Output of a DFT surrogate for materials that may not exist:

BaSrSn₂Cd₄ in P4mm by ML-r²SCAN => energy of formation -0.47 eV per atom
La₄LiCl₃ in R3̄m by ML-r²SCAN+rVV10 => energy of formation -1.49 eV per atom
Pr₄CoSn₈ in Pmm2 by ML-r²SCAN => energy of formation -0.61 eV per atom
Sc₃GaRh₄O₁₂ in R3c by ML-r²SCANh => energy of formation -2.18 eV per atom
Fe₄SnSi₄ in Immm by ML-r²SCAN => energy of formation -0.07 eV per atom
Na₂PbMgO₄ in P2/m by ML-r²SCAN => energy of formation -1.82 eV per atom
Pt₂Au₉Cu₃ in C222 by ML-r²SCAN => energy of formation -0.02 eV per atom
CrIrAl₂ in Fm3̄m by ML-r²SCAN => energy of formation -0.70 eV per atom